ML-r²SCAN with HSE06 band edges predicts that chlorine at the oxygen position in Y₂Ge₂O₇ [Fd-3m] (in the growth that favours it most) (remark: further charges may be stable) has a formation energy with the Fermi level at midgap of 2.53 eV. ML-r²SCAN with HSE06 band edges gives aluminum at the magnesium position in BaMg₂(AsO₄)₂ [P2₁/c] (in the growth that favours it most) (remark: further charges may be stable) a formation energy with the Fermi level at midgap of -0.15 eV.